formula, space group, case, method, remark, result
Mg4CoNi9Au2, Pm, -, ML-r2SCAN, -, estimated energy band gap 0.00 eV
Sn15TaTe16, Im-3m, -, ML-r2SCAN+rVV10, -, B_0 45.5 GPa
Al2SnGe, P3m1, -, ML-r2SCAN, -, estimated energy band gap 0.00 eV
La5Sc5Mn2Ga2Sb4, P-4m2, -, ML-r2SCAN, -, plasma frequency ω_p 1.75 eV
"AlAs1−xSbx (x = 0.8125)/InAs1−xSbx (x = 0.0625), strained to Al0.375Ga0.625Sb (001)", -, -, ML-HSE06+SOC, this method failed a lab check, valence band offset E_v(AlAs0.1875Sb0.8125) − E_v(InAs0.9375Sb0.0625) 0.05 eV
BaNd2O4, Fd-3m, Ba-on-Nd antisite defect, ML-r2SCAN with HSE06 band edges, further charges may be stable; 4f levels left out, charge-state transition level (0/−) referenced to the VBM 0.87 eV
Nb(100)/single-layer antimonene junction, -, -, ML-r2SCAN+rVV10 with HSE06 band edges, this method failed a lab check, n-type SBH 1.17 eV
Zr(0001)/single-layer HfSe2 junction, -, -, ML-r2SCAN+rVV10 with HSE06 band edges, this method failed a lab check, n-type SBH 0.23 eV
BaMg12Zn3Se16, I-43m, -, ML-HSE06, -, estimated energy band gap 3.21 eV
"In0.3125Ga0.6875As0.3125Sb0.6875/InAs, strained to GaSb (001)", -, -, ML-HSE06+SOC, this method failed a lab check, valence band offset E_v(In0.3125Ga0.6875As0.3125Sb0.6875) − E_v(InAs) 0.47 eV
PdAg in contact with amorphous HfSiO4, -, -, ML-r2SCAN, a learned potential made the glass, work of separation W_sep without relaxation 0.46 J/m2
Nb3Mo3AlBi, R3, -, ML-r2SCAN+rVV10, -, estimated energy band gap 0.00 eV
"GaAs1−xPx (x = 0.25)/InxAl1−xP (x = 0.25), strained to Si (001)", -, -, ML-HSE06+SOC, this method failed a lab check, conduction band offset E_c(In0.25Al0.75P) − E_c(GaAs0.75P0.25) -0.31 eV
Ni(001) on YAlO3(010) (orthorhombic perovskite structure), -, -, ML-r2SCAN+rVV10 with HSE06 band edges, -, n-type SBH 4.04 eV
GeSbTe2Pd6, Pnma, -, ML-r2SCAN+rVV10, -, B_0 110 GPa
Rh (rhodium metal), -, dilute Y impurity, ML-r2SCAN, -, heat of solution with respect to the pure elemental solute -1.12 eV
As2PdRu2, P3, -, ML-PBEsol+SOC, -, ρ(300 K) 70 μΩ·cm
AgPd2IrSe6, P-31m, "neutral Ag-site vacancy, Ag-rich regime", ML-r2SCAN+rVV10, -, E_form 0.58 eV
"NaTaxNb1−xO3 (x = 0.5)/KTaxNb1−xO3 (x = 0.25), strained to CaZrO3 (001)", -, -, an ML model of a dielectric-dependent hybrid+SOC, this method failed a lab check, conduction band offset E_c(KTa0.25Nb0.75O3) − E_c(NaTa0.5Nb0.5O3) -0.50 eV
KTa(PO4)2, C2/m, (10-1) facet, ML-r2SCAN, -, E_vac − E_VBM 7.64 eV
LiErW2O8, C2/c, -, ML-r2SCAN, -, static dielectric constant 15.0
amorphous Si65Al19La16 oxynitride with 40% N, -, -, an ML model of a learned potential, -, density (d) 3.50 g/cm^3
DyMg3, Fm-3m, -, ML-r2SCAN, 4f levels left out, estimated energy band gap 0.00 eV
Pd40Be19Si21, P1, -, ML-r2SCAN, -, ΔE_f -0.56 eV/atom